Formula	Space group	Theory	Estimated VBM–CBM gap [eV]
Ca2Au4ZnSi3	P-4m2	ML-HSE	0.00
La2LuZr4S10	Cm	ML-HSE	0.00
MgHgS2	Pmn2_1	ML-G0W0 with spin-orbit coupling	2.25
MgZnSnO4	P2_13	an ML model of an optimally tuned hybrid	4.73
CsRbIn2S4	C2/c	ML-HSE	3.20
Cs8CoAs14Se4	C2	ML-GW (G0W0@HSE06)	2.11
La6Ta2Nb4Br6O21	P-1	ML-HSEsol	3.45
Ta2W2O11	R-3m	ML-HSE	4.34
NiGePoO	P4/nmm	ML-HSE	0.00
Ti2NbS6	C2/m	ML-HSE	0.00
Hf8Zn2Si4PdC4	P3m1	ML-HSE	0.00
Sr3Ge2O7	P2_1/c	ML-DD-r2SCANH with spin-orbit coupling	7.08
Zn6Ga2Sn4Se12S	Cm	ML-HSEsol	1.55
Zr15Sc4AlO38	I222	ML-HSE	0.05
GaLaRu2Ge2	P2	ML-HSE	0.00
CH5N3	P2_12_12_1	ML-HSE	6.19